# Values estimated by a neural network for materials that may not exist

With ML-r²SCAN, we obtain for AgGaW2O8 in C2/c a highest LO phonon frequency at Γ of 950 1/cm.

With ML-r²SCAN+U, we obtain for monoclinic Ni3In2O8 in Cc, No. 9 a highest LO phonon frequency at Γ of 680 1/cm.

Calculations on La3NiGaS7 in R3 with ML-r²SCAN yield a highest LO phonon frequency at Γ of 381 1/cm.

With ML-r²SCAN+rVV10, we obtain for tetragonal ordered BiAs0.5P0.5 in P-4m2, No. 115 a highest LO phonon frequency at Γ of 287 1/cm.

Calculations on BaSmY2ScSe9 in P21 with ML-r²SCAN+rVV10 yield a highest LO phonon frequency at Γ of 286 1/cm.

With ML-r²SCAN+rVV10, we obtain for tetragonal Cs2AgAuBr6 in I4/mmm, No. 139 a highest LO phonon frequency at Γ of 237 1/cm.

With ML-r²SCAN, we obtain for triclinic Nd3NbV2O12 in P-1, No. 2 a highest LO phonon frequency at Γ of 964 1/cm.

With ML-r²SCAN+rVV10, we obtain for monoclinic MgSb2S4 in C2/m, No. 12 a highest LO phonon frequency at Γ of 366 1/cm.

With ML-r²SCAN+U, we obtain for trigonal AuMnSbO6 in P312, No. 149 a highest LO phonon frequency at Γ of 687 1/cm.

With ML-r²SCAN+rVV10, we obtain for triclinic Si3H5KN2O5 in P-1, No. 2 a highest LO phonon frequency at Γ of 3480 1/cm.

Calculations on monoclinic FrAuCl4 in C2/c, No. 15 with ML-r²SCAN+rVV10 yield a highest LO phonon frequency at Γ of 365 1/cm.

Calculations on BiLa3O6 in C2 with ML-r²SCAN yield a highest LO phonon frequency at Γ of 572 1/cm.

Calculations on trigonal ordered Mg0.8Zn0.2Se in P3m1, No. 156 with ML-r²SCAN+rVV10 yield a highest LO phonon frequency at Γ of 351 1/cm.

With ML-r²SCAN+rVV10, we obtain for monoclinic AgZnGaSe3 in Cm, No. 8 a highest LO phonon frequency at Γ of 280 1/cm.

Calculations on monoclinic SrCa5S6 in C2/m, No. 12 with ML-r²SCAN+rVV10 yield a highest LO phonon frequency at Γ of 343 1/cm.

Calculations on triclinic Sr2V2O7 (strontium pyrovanadate) in P-1, No. 2 with ML-r²SCAN yield a highest LO phonon frequency at Γ of 981 1/cm.